# Output of a DFT surrogate for known or invented materials (not calculations)

We ran ML-r2SCAN+rVV10 on CsSb (cesium monoantimonide) (P2₁2₁2₁) and found that its bulk/shear modulus ratio is 2.53.

We ran ML-r2SCAN meta-GGA on Sr₆Y₅Mg intermetallic (Immm) and found that its bulk/shear modulus ratio is 1.63.

When Ca₂LaPdPt₂Sn₃ (Amm2) is calculated with ML-r2SCAN meta-GGA, the bulk/shear modulus ratio is 2.27.

We ran ML-r2SCAN+rVV10 on the lanthanum gold telluride LaAuTe (P4/nmm) and found that its bulk/shear modulus ratio is 3.85.

When Ni₅Zn₂Al intermetallic (I4/mmm) is calculated with ML-r2SCAN meta-GGA, the bulk/shear modulus ratio is 2.42.

When the copper zinc ruthenium oxide CuZnRuO₄ (Imma) is calculated with ML-r2SCAN meta-GGA, the bulk/shear modulus ratio is 3.16.

When Mn₉Te₃Ir₄ (Pm) is calculated with ML-r2SCAN meta-GGA, the bulk/shear modulus ratio is 2.13.

When the yttrium nickel zirconium germanide Y₂NiZr₆Ge₄ (R3̄m) is calculated with ML-r2SCAN meta-GGA, the bulk/shear modulus ratio is 1.98.

We ran ML-r2SCAN meta-GGA on Mn₈CrRu₄Pt₃ intermetallic (Fm3̄m) and found that its bulk/shear modulus ratio is 1.93.

When ZnLaMgTaO₆ (P1) is calculated with ML-r2SCAN meta-GGA, the bulk/shear modulus ratio is 2.13.

We ran ML-r2SCAN meta-GGA on the magnesium iron ruthenium silicide MgFeRuSi (F4̄3m) and found that its bulk/shear modulus ratio is 2.15.

When Co₃Pt₂Mn₈ intermetallic (Cmmm) is calculated with ML-r2SCAN meta-GGA, the bulk/shear modulus ratio is 1.75.

We ran ML-r2SCAN meta-GGA on Sr₁₆MgAg₃Au₄ intermetallic (Immm) and found that its bulk/shear modulus ratio is 2.28.

We ran ML-r2SCAN+rVV10 on the magnesium aluminum telluride MgAl₂Te₄ (I4̄) and found that its bulk/shear modulus ratio is 1.87.

We ran ML-r2SCAN meta-GGA on Y3Si3Tc2Ag3W2 (Pm) and found that its bulk/shear modulus ratio is 2.17.

We ran ML-r2SCAN meta-GGA on Zr2Al3 (Cmmm) and found that its bulk/shear modulus ratio is 1.52.